# Estimates from a network trained on simulations for materials that may not exist (not calculations)

formula & functional & remark & result \\
\hline
PbHf$_{0.75}$Sn$_{0.25}$O$_{3}$/Ba$_{0.5}$Pb$_{0.5}$ZrO$_{3}$ interface on a (001) La$_{0.5}$Bi$_{0.5}$In$_{0.5}$Lu$_{0.5}$O$_{3}$ substrate & an ML model of a dielectric-dependent hybrid with spin–orbit coupling & this method failed a lab check & barrier height for holes going from PbHf$_{0.75}$Sn$_{0.25}$O$_{3}$ to Ba$_{0.5}$Pb$_{0.5}$ZrO$_{3}$ 0.11 eV \\
Ba$_{0.5}$Pb$_{0.5}$TiO$_{3}$/SrZr$_{0.75}$Hf$_{0.25}$O$_{3}$ interface on a (001) PrGaO$_{3}$ substrate & an ML model of a dielectric-dependent hybrid with spin–orbit coupling & this method failed a lab check & barrier height for holes going from Ba$_{0.5}$Pb$_{0.5}$TiO$_{3}$ to SrZr$_{0.75}$Hf$_{0.25}$O$_{3}$ 1.45 eV \\
PbHfO$_{3}$/Sr$_{0.5}$Pb$_{0.5}$HfO$_{3}$ interface on a (001) Ba$_{0.5}$Ca$_{0.5}$TiO$_{3}$ substrate & an ML model of a dielectric-dependent hybrid with spin–orbit coupling & this method failed a lab check & barrier height for holes going from PbHfO$_{3}$ to Sr$_{0.5}$Pb$_{0.5}$HfO$_{3}$ -0.02 eV \\
SrTi$_{0.25}$Ge$_{0.75}$O$_{3}$/AgNbO$_{3}$ interface on a (001) BaHf$_{0.75}$Ti$_{0.25}$O$_{3}$ substrate & an ML model of a dielectric-dependent hybrid with spin–orbit coupling & this method failed a lab check & barrier height for holes going from SrTi$_{0.25}$Ge$_{0.75}$O$_{3}$ to AgNbO$_{3}$ -0.38 eV \\
La$_{0.5}$Bi$_{0.5}$ScO$_{3}$/Ba$_{0.5}$Sr$_{0.5}$TiO$_{3}$ interface on a (001) K$_{0.5}$Ag$_{0.5}$NbO$_{3}$ substrate & an ML model of a dielectric-dependent hybrid with spin–orbit coupling & this method failed a lab check & barrier height for holes going from La$_{0.5}$Bi$_{0.5}$ScO$_{3}$ to Ba$_{0.5}$Sr$_{0.5}$TiO$_{3}$ 0.66 eV \\
La$_{0.5}$Bi$_{0.5}$GaO$_{3}$/AgTaO$_{3}$ interface on a (001) SrTiO$_{3}$ substrate & an ML model of a dielectric-dependent hybrid with spin–orbit coupling & this method failed a lab check & barrier height for holes going from La$_{0.5}$Bi$_{0.5}$GaO$_{3}$ to AgTaO$_{3}$ 0.01 eV \\
BiLuO$_{3}$/PbSnO$_{3}$ interface on a (001) LaScO$_{3}$ substrate & an ML model of a dielectric-dependent hybrid with spin–orbit coupling & this method failed a lab check & barrier height for holes going from BiLuO$_{3}$ to PbSnO$_{3}$ 0.44 eV \\
β-AlGaO$_{3}$/β-AlIn$_{0.5}$Ga$_{0.5}$O$_{3}$ interface on a (010) β-Al$_{0.25}$Ga$_{1.75}$O$_{3}$ substrate & an ML model of a dielectric-dependent hybrid with spin–orbit coupling & this method failed a lab check & barrier height for holes going from β-AlGaO$_{3}$ to β-AlIn$_{0.5}$Ga$_{0.5}$O$_{3}$ 0.02 eV \\
SrHf$_{0.5}$Sn$_{0.5}$O$_{3}$/KNb$_{0.75}$Sb$_{0.25}$O$_{3}$ interface on a (001) Ca$_{0.5}$Pb$_{0.5}$HfO$_{3}$ substrate & an ML model of a dielectric-dependent hybrid with spin–orbit coupling & this method failed a lab check & barrier height for holes going from SrHf$_{0.5}$Sn$_{0.5}$O$_{3}$ to KNb$_{0.75}$Sb$_{0.25}$O$_{3}$ -0.52 eV \\
β-Al$_{0.5}$In$_{0.25}$Ga$_{1.25}$O$_{3}$/β-Al$_{0.75}$In$_{0.25}$GaO$_{3}$ interface on a (001) β-Al$_{0.5}$In$_{0.5}$GaO$_{3}$ substrate & an ML model of a dielectric-dependent hybrid with spin–orbit coupling & this method failed a lab check & barrier height for holes going from β-Al$_{0.5}$In$_{0.25}$Ga$_{1.25}$O$_{3}$ to β-Al$_{0.75}$In$_{0.25}$GaO$_{3}$ 0.10 eV \\
β-Al1.25In0.5Ga0.25O3/β-Al0.25In0.25Ga1.5O3 on β-Ga2O3(−201) & an ML model of a dielectric-dependent hybrid with spin–orbit coupling & this method failed a lab check & barrier height for holes going from β-Al$_{1.25}$In$_{0.5}$Ga$_{0.25}$O$_{3}$ to β-Al$_{0.25}$In$_{0.25}$Ga$_{1.5}$O$_{3}$ -0.03 eV \\
SrZrO$_{3}$/BaSn$_{0.5}$Ge$_{0.5}$O$_{3}$ interface on a (001) LaScO$_{3}$ substrate & an ML model of a dielectric-dependent hybrid with spin–orbit coupling & this method failed a lab check & barrier height for holes going from SrZrO$_{3}$ to BaSn$_{0.5}$Ge$_{0.5}$O$_{3}$ -0.37 eV \\
LaGa0.75Sc0.25O3/K0.5Ag0.5TaO3 on Ba0.5Sr0.5TiO3(001) & an ML model of a dielectric-dependent hybrid with spin–orbit coupling & this method failed a lab check & barrier height for holes going from LaGa$_{0.75}$Sc$_{0.25}$O$_{3}$ to K$_{0.5}$Ag$_{0.5}$TaO$_{3}$ -0.25 eV \\
SrSnO3/CaHfO3 on KTa0.75Nb0.25O3(001) & an ML model of a dielectric-dependent hybrid with spin–orbit coupling & this method failed a lab check & barrier height for holes going from SrSnO$_{3}$ to CaHfO$_{3}$ -0.34 eV \\
β-AlIn$_{0.5}$Ga$_{0.5}$O$_{3}$/β-Al$_{0.75}$Ga$_{1.25}$O$_{3}$ interface on a ($\bar{2}$01) β-Ga$_{2}$O$_{3}$ substrate & an ML model of a dielectric-dependent hybrid with spin–orbit coupling & this method failed a lab check & barrier height for holes going from β-AlIn$_{0.5}$Ga$_{0.5}$O$_{3}$ to β-Al$_{0.75}$Ga$_{1.25}$O$_{3}$ 0.35 eV \\
SrHf$_{0.25}$Ge$_{0.75}$O$_{3}$/La$_{0.5}$Y$_{0.5}$GaO$_{3}$ interface on a (001) K$_{0.5}$Ag$_{0.5}$NbO$_{3}$ substrate & an ML model of a dielectric-dependent hybrid with spin–orbit coupling & this method failed a lab check & barrier height for holes going from SrHf$_{0.25}$Ge$_{0.75}$O$_{3}$ to La$_{0.5}$Y$_{0.5}$GaO$_{3}$ 0.11 eV \\
KNbO$_{3}$/Ba$_{0.5}$Sr$_{0.5}$Hf$_{0.75}$Ti$_{0.25}$O$_{3}$ interface on a (001) K$_{0.5}$Na$_{0.5}$TaO$_{3}$ substrate & an ML model of a dielectric-dependent hybrid with spin–orbit coupling & this method failed a lab check & barrier height for holes going from KNbO$_{3}$ to Ba$_{0.5}$Sr$_{0.5}$Hf$_{0.75}$Ti$_{0.25}$O$_{3}$ 0.19 eV \\
Ba$_{0.5}$Pb$_{0.5}$TiO$_{3}$/LaAl$_{0.25}$Sc$_{0.75}$O$_{3}$ interface on a (001) CaTiO$_{3}$ substrate & an ML model of a dielectric-dependent hybrid with spin–orbit coupling & this method failed a lab check & barrier height for holes going from Ba$_{0.5}$Pb$_{0.5}$TiO$_{3}$ to LaAl$_{0.25}$Sc$_{0.75}$O$_{3}$ 1.03 eV \\
β-AlGaO3/β-Al0.75In0.25GaO3 on β-Al0.75Ga1.25O3(010) & an ML model of a dielectric-dependent hybrid with spin–orbit coupling & this method failed a lab check & barrier height for holes going from β-AlGaO$_{3}$ to β-Al$_{0.75}$In$_{0.25}$GaO$_{3}$ -0.05 eV \\
β-Ga$_{2}$O$_{3}$/β-AlIn$_{0.25}$Ga$_{0.75}$O$_{3}$ interface on a (010) β-Al$_{1.25}$Ga$_{0.75}$O$_{3}$ substrate & an ML model of a dielectric-dependent hybrid with spin–orbit coupling & this method failed a lab check & barrier height for holes going from β-Ga$_{2}$O$_{3}$ to β-AlIn$_{0.25}$Ga$_{0.75}$O$_{3}$ 0.05 eV \\
β-Al0.25Ga1.75O3/β-In0.5Ga1.5O3 on β-Ga2O3(001) & an ML model of a dielectric-dependent hybrid with spin–orbit coupling & this method failed a lab check & barrier height for holes going from β-Al$_{0.25}$Ga$_{1.75}$O$_{3}$ to β-In$_{0.5}$Ga$_{1.5}$O$_{3}$ -0.12 eV \\
K$_{0.5}$Na$_{0.5}$TaO$_{3}$/AgSbO$_{3}$ interface on a (001) KTaO$_{3}$ substrate & an ML model of a dielectric-dependent hybrid with spin–orbit coupling & this method failed a lab check & barrier height for holes going from K$_{0.5}$Na$_{0.5}$TaO$_{3}$ to AgSbO$_{3}$ -0.79 eV \\
β-Al$_{0.75}$Ga$_{1.25}$O$_{3}$/β-Al$_{1.25}$In$_{0.25}$Ga$_{0.5}$O$_{3}$ interface on a (001) β-Al$_{1.5}$Ga$_{0.5}$O$_{3}$ substrate & an ML model of a dielectric-dependent hybrid with spin–orbit coupling & this method failed a lab check & barrier height for holes going from β-Al$_{0.75}$Ga$_{1.25}$O$_{3}$ to β-Al$_{1.25}$In$_{0.25}$Ga$_{0.5}$O$_{3}$ 0.07 eV \\
NaTa0.25Nb0.75O3/KNbO3 on CaZr0.75Ti0.25O3(001) & an ML model of a dielectric-dependent hybrid with spin–orbit coupling & this method failed a lab check & barrier height for holes going from NaTa$_{0.25}$Nb$_{0.75}$O$_{3}$ to KNbO$_{3}$ -0.06 eV \\
BaTiO$_{3}$/LaGa$_{0.5}$Sc$_{0.5}$O$_{3}$ interface on a (001) BaTiO$_{3}$ substrate & an ML model of a dielectric-dependent hybrid with spin–orbit coupling & this method failed a lab check & barrier height for holes going from BaTiO$_{3}$ to LaGa$_{0.5}$Sc$_{0.5}$O$_{3}$ 0.29 eV \\
PbSnO3/PbZr0.75Sn0.25O3 on Ba0.5Pb0.5Zr0.5Sn0.5O3(001) & an ML model of a dielectric-dependent hybrid with spin–orbit coupling & this method failed a lab check & barrier height for holes going from PbSnO$_{3}$ to PbZr$_{0.75}$Sn$_{0.25}$O$_{3}$ -0.21 eV \\
β-Al$_{1.5}$In$_{0.5}$O$_{3}$/β-Al$_{0.75}$In$_{0.5}$Ga$_{0.75}$O$_{3}$ interface on a ($\bar{2}$01) β-Al$_{1.25}$In$_{0.5}$Ga$_{0.25}$O$_{3}$ substrate & an ML model of a dielectric-dependent hybrid with spin–orbit coupling & this method failed a lab check & barrier height for holes going from β-Al$_{1.5}$In$_{0.5}$O$_{3}$ to β-Al$_{0.75}$In$_{0.5}$Ga$_{0.75}$O$_{3}$ -0.36 eV \\
β-Al$_{1.25}$In$_{0.25}$Ga$_{0.5}$O$_{3}$/β-Al$_{0.25}$In$_{0.5}$Ga$_{1.25}$O$_{3}$ interface on a ($\bar{2}$01) β-In$_{0.25}$Ga$_{1.75}$O$_{3}$ substrate & an ML model of a dielectric-dependent hybrid with spin–orbit coupling & this method failed a lab check & barrier height for holes going from β-Al$_{1.25}$In$_{0.25}$Ga$_{0.5}$O$_{3}$ to β-Al$_{0.25}$In$_{0.5}$Ga$_{1.25}$O$_{3}$ -0.45 eV \\
LaGaO3/Sr0.5Pb0.5HfO3 on LaInO3(001) & an ML model of a dielectric-dependent hybrid with spin–orbit coupling & this method failed a lab check & barrier height for holes going from LaGaO$_{3}$ to Sr$_{0.5}$Pb$_{0.5}$HfO$_{3}$ -0.64 eV \\
PbTiO3/AgSbO3 on GdScO3(001) & an ML model of a dielectric-dependent hybrid with spin–orbit coupling & this method failed a lab check & barrier height for holes going from PbTiO$_{3}$ to AgSbO$_{3}$ 0.47 eV \\
AgTaO3/Ba0.5Sr0.5ZrO3 on LSAT(001) & an ML model of a dielectric-dependent hybrid with spin–orbit coupling & this method failed a lab check & barrier height for holes going from AgTaO$_{3}$ to Ba$_{0.5}$Sr$_{0.5}$ZrO$_{3}$ 1.03 eV \\
PbHfO$_{3}$/Sr$_{0.5}$Pb$_{0.5}$TiO$_{3}$ interface on a (001) La$_{0.5}$Bi$_{0.5}$Al$_{0.25}$In$_{0.75}$O$_{3}$ substrate & an ML model of a dielectric-dependent hybrid with spin–orbit coupling & this method failed a lab check & barrier height for holes going from PbHfO$_{3}$ to Sr$_{0.5}$Pb$_{0.5}$TiO$_{3}$ -0.11 eV \\